ML-r2SCAN+U gives monoclinic CaCrF5 (C2/c, no. 15) an effective mass of a hole (m*h) of 13.9 m_0. ML-r2SCAN+rVV10 predicts that cubic Cs2KTbCl6 (Fm-3m, no. 225) has an effective mass of a hole (m*h) of 2.94 m_0.